Properties predicted by machine learning for materials that may not exist.

| Formula | Method | Unrelaxed work of separation W_sep [J m-2] |
|---|---|---|
| Au(100)/ML SnS2 junction | ML-r2SCAN+rVV10 | 0.76 |
| Ta(110)/ML BiOCl junction | ML-r2SCAN+rVV10 | 0.82 |
| In(101)/ML HfSe2 junction | ML-r2SCAN+rVV10 | 0.48 |
| NbS2/ML GaSe junction | ML-r2SCAN+rVV10 | 0.27 |
| Cu(110)/ML phosphorene junction | ML-r2SCAN+rVV10 | 1.67 |
| monolayer BiOI on Cu3Au(111) | ML-r2SCAN+rVV10 | 0.47 |
| TiTe2/ML PtSe2 junction | ML-r2SCAN+rVV10 | 0.28 |
| Bi(0001)/ML SnSe2 junction | ML-r2SCAN+rVV10 | 0.37 |
| Pd(111)/ML InSe junction | ML-r2SCAN+rVV10 | 1.16 |
| HfSiS/ML TiS3 junction | ML-r2SCAN+rVV10 | 0.33 |
| 1T-TaSe2/ML GaS junction | ML-r2SCAN+rVV10 | 0.26 |
| Sb(01-12)/ML PdSe2 junction | ML-r2SCAN+rVV10 | 0.36 |
| IrO2(110)/ML PdS2 junction | ML-r2SCAN+rVV10 | 0.80 |
| RhTe2/ML SnS2 junction | ML-r2SCAN+rVV10 | 0.26 |
| Ru(0001)/ML PtS2 junction | ML-r2SCAN+rVV10 | 2.04 |
| monolayer ZrSe3 on ZrN(100) | ML-r2SCAN+rVV10 | 2.37 |
| Bi(01-12)/ML PtS2 junction | ML-r2SCAN+rVV10 | 0.38 |
| Mg(0001)/ML BiOI junction | ML-r2SCAN+rVV10 | 0.25 |
| V(100)/ML PtS2 junction | ML-r2SCAN+rVV10 | 6.63 |
| ZrN(100)/ML GaSe junction | ML-r2SCAN+rVV10 | 1.21 |
| Ta2Se/ML MoSe2 junction | ML-r2SCAN+rVV10 | 0.35 |
| Pt(110)/ML phosphorene junction | ML-r2SCAN+rVV10 | 3.75 |
| Au(111)/ML TiS3 junction | ML-r2SCAN+rVV10 | 0.64 |
| As(01-12)/ML Bi2Te3 junction | ML-r2SCAN+rVV10 | 0.33 |